{"formula": "a-SiO₂/a-HfO₂ heterostructure with a ternary oxide interlayer of 50 cation% Ce and 50 cation% Sr", "xc": "ML-r²SCAN", "remark": "a learned potential made the glass; this method failed a lab check; the HfO2 is largely crystalline", "threshold shift [V]": -0.732}